Estimates, from a fitted model

Columns: ML-estimated melting temperature T_m [kelvin]; ML-estimated bulk modulus [GPa]
InSb₂ = 670 41.0
AgSb(PSe3)2 = 775 28.9
FeSc = 1512 100
ordered AgGaSe₁.₅S₀.₅ = 1116 54
Ta₂Si = 2949 221
Ni₇Ga = 1510 184
ZnMnLa = 1052 48.6
BaNa₂MgV₂O₈ (P-3m1) = 1434 71
P3Si = 1070 65
As₀.₁P₀.₉ = 861 27.4
F₃As = 299 9.1
GdCs₃I₆ = 914 10.8
Na3Sb2F9 = 699 27.4
RbZnCl3 = 596 15.6
SnHfSe₃ = 1346 30.7
Mg₀.₉₃Ga₁.₀₇O₃ = 2018 187